Learned estimates of DFT results for known or invented materials (not calculations)

Formula & Space group & Method & net magnetization [Bohr magnetons per atom] \\
\hline
ScPt7P2 & I4/mmm & ML-r²SCAN & 0.000 \\